Neither calculated nor measured, every value below is a machine-learned model's estimate of what the named method would find. Some random noise has been added.

The entry for the Cl-vacancy pair (Cl_i–V_Ti) in anatase TiO2 records the estimated DFT-HSE06 association energy for neutral defects (energy cost of separating the pair) as about 4.0 eV.
With exchange and correlation described by estimated r2SCAN+rVV10, the work of separation for Al₃Sc(111)/AlF₃(011̄2) (rhombohedral trifluoride structure) with C impurities at 2.1e14 cm⁻² between film and substrate (remark: this method failed a lab check: a work of adhesion's change between two substrates) is 0.8 J/m^2.
According to estimated DFT-r2SCAN, the work of separation after relaxation for the interface between In(101) and Al₂O₃(100) (β-gallia structure) containing C at a coverage of 1.21 ML (remark: not checked against measurements) equals 0.1 J/m^2.
Evaluating the relaxed film-substrate work of separation for RuAl(110) bonded to CaF₂(110) (fluorite structure) with 4.8e14 atoms/cm² of F in between (remark: not checked against measurements) with estimated DFT-r2SCAN gives 0.6 J/m^2.
The estimated DFT-HSE06 binding energy (positive if they attract) (between neutral defects) for the Sn–Ti complex (Sn_{Ge}–Ti_{Ge}) in germanium is 0.0 eV.
The value we adopt for the estimated DFT-HSE06 binding energy E_b for neutral defects (isolated defects minus complex) of a rhenium substitutional on silicon complexed with a lithium substitutional on germanium (Re_{Si}–Li_{Ge}) in zinc-blende Si0.5Ge0.5 (F-43m, an ordered alloy) is 2.6 eV.
For a system consisting of interstitial Ag where WSi₂ (MoSi2 type) meets SiGe(100) (remark: an idealized interface), the estimated DFT-r2SCAN segregation energy (dopant energy at the best interface site minus that inside the semiconductor) is -2.4 eV.
The film-substrate work of separation (including relaxation, with the impurity remaining on the surface where it is more stable) for the Pd(111)/Ti-terminated TiB₂(0001) (aluminium diboride structure) interface after the addition of 1/3 ML of Ti (remark: this method has passed no lab check, and failed one on pairs that react), according to estimated r2SCAN+rVV10, is 3.88 J/m^2.
For the segregation energy (final minus initial energy as the dopant leaves the semiconductor interior for the best interface site) of the S interstitial at the interface of Y on Ge(111) (remark: an idealized interface), estimated DFT-r2SCAN yields -4.70 eV.
Evaluating the total complex binding energy (summed formation energies of the neutral constituents minus that of the neutral cluster) for the vacancy-dopant cluster Mg2Zn2V in diamond-cubic Ge (Fd-3m, No. 227) with estimated DFT-HSE06 gives about 3.8 eV.
The entry for the V_{N}-Taᵢ associate in h-boron nitride (No. 194) records the estimated DFT-HSE06 binding energy of the complex (neutral defects, energy released on pairing) as about 3.7 eV.
